Machine-learning estimates, not calculations

crystal; case; method; result
alpha-aluminium oxide; defect pair of interstitial oxygen and interstitial beryllium; ML-HSE06; binding energy of the complex (Fermi level at the valence band maximum, > 0 is attractive) -0.69 eV
3C-carborundum; defect pair of a phosphorus-on-silicon substitution and a chromium-on-carbon substitution; surrogate HSE06; binding energy of the complex (neutral defects, > 0 is attractive) 0.78 eV
cubic zinc monoselenide; defect pair of a strontium-on-zinc substitution and a beryllium-on-zinc substitution; surrogate HSE06; binding energy of the complex (neutral defects, > 0 is attractive) 0.24 eV
2H-aluminium nitride; defect pair of a niobium-on-aluminum substitution and a carbon-on-nitrogen substitution; ML-HSE06; binding energy of the complex (Fermi level in the middle of the gap, > 0 is attractive) 2.03 eV